Formula; Functional; Remark; Predicted Tauc gap [eV]
amorphous TiO2/Ga2O3-doped Nb2O5 (9.5 mol% TiO2 and 7.6 mol% Ga2O3); ML-r2SCAN with HSE06's shift; "a learned potential made the glass; this method failed a lab check"; 4.17
a-SiO2-BaO-TiO2 (30 mol% BaO and 5 mol% TiO2, balance SiO2); ML-r2SCAN with HSE06's shift; "a learned potential made the glass; this method failed a lab check"; 4.85
a-Se47Te38Ga15; ML-r2SCAN with HSE06's shift; "a learned potential made the glass; this method failed a lab check"; 0.78
a-Se68Ge23As9; ML-r2SCAN with HSE06's shift; "a learned potential made the glass; this method failed a lab check"; 1.69
a-Si0.73Mg0.27O0.69N0.69; ML-r2SCAN with HSE06's shift; "a learned potential made the glass; this method failed a lab check"; 5.08
a-Hf0.52Si0.48O0.92N0.72; ML-r2SCAN with HSE06's shift; "a learned potential made the glass; this method failed a lab check"; 3.90
a-WO3-ZrO2-SiO2-Ta2O5 (29.6 mol% ZrO2, 24.5 mol% SiO2 and 2 mol% Ta2O5, balance WO3); ML-r2SCAN with HSE06's shift; "a learned potential made the glass; this method failed a lab check"; 4.32
a-Se54Ge34In12; ML-r2SCAN with HSE06's shift; "a learned potential made the glass; this method failed a lab check"; 0.92
a-PbO-TeO2-BaO-Bi2O3 (27.4 mol% TeO2, 18.9 mol% BaO and 5.3 mol% Bi2O3, balance PbO); ML-r2SCAN with HSE06's shift; "a learned potential made the glass; this method failed a lab check"; 2.99
amorphous Al61Mo34W5 oxide; ML-r2SCAN with HSE06's shift; "a learned potential made the glass; this method failed a lab check"; 4.04
a-Si42Na37Se21; ML-r2SCAN with HSE06's shift; "a learned potential made the glass; this method failed a lab check"; 1.84
a-Si0.68Sr0.24B0.08O0.66N0.71; ML-r2SCAN with HSE06's shift; "a learned potential made the glass; this method failed a lab check"; 4.85
amorphous Ag33Sb28Se39; ML-r2SCAN with HSE06's shift; "a learned potential made the glass; this method failed a lab check"; 0.72
amorphous Sb42As15Ge5S38; ML-r2SCAN with HSE06's shift; "a learned potential made the glass; this method failed a lab check"; 0.79
amorphous Ge8Sb9Se77Te6; ML-r2SCAN with HSE06's shift; "a learned potential made the glass; this method failed a lab check"; 1.31
glassy Ge₃₅.₂Lu₃.₉O₃₀.₅N₃₀.₅; ML-r2SCAN with HSE06's shift; "a learned potential made the glass; this method failed a lab check"; 3.30
amorphous Y2O3/CaO-doped HfO2 (13.6 mol% Y2O3 and 9.1 mol% CaO); ML-r2SCAN with HSE06's shift; "a learned potential made the glass; this method failed a lab check"; 5.53
a-Te58Ge18In16Si8; ML-r2SCAN with HSE06's shift; "a learned potential made the glass; this method failed a lab check"; 0.71
amorphous Ta54Al34Ti7Bi5 oxide; ML-r2SCAN with HSE06's shift; "a learned potential made the glass; this method failed a lab check"; 4.54
amorphous B38Nb35P27 oxide; ML-r2SCAN with HSE06's shift; "a learned potential made the glass; this method failed a lab check"; 4.38
a-In2O3-ZnO-SnO2-WO3 (29 mol% In2O3, 19.4 mol% SnO2 and 15.5 mol% WO3, balance ZnO); ML-r2SCAN with HSE06's shift; "a learned potential made the glass; this method failed a lab check"; 2.88
a-Hf0.77Mg0.23O1.47N0.2; ML-r2SCAN with HSE06's shift; "a learned potential made the glass; this method failed a lab check"; 4.35
a-Ta2O5-TiO2-Nb2O5-SiO2 (33.1 mol% TiO2, 13.4 mol% Nb2O5 and 9.4 mol% SiO2, balance Ta2O5); ML-r2SCAN with HSE06's shift; "a learned potential made the glass; this method failed a lab check"; 4.35
amorphous Si67B14Mg13Y6 oxynitride with 50% N; ML-r2SCAN with HSE06's shift; "a learned potential made the glass; this method failed a lab check"; 4.92